## β′-LiNiPO$_4$, at 300 K
ML-r²SCAN+U results
isotopically pure lattice thermal conductivity: 10.3 W/(m K)

## NaFeSnO4 in Pnma, (001) surface
ML-r²SCAN+U results
surface energy: 1.08 J/m²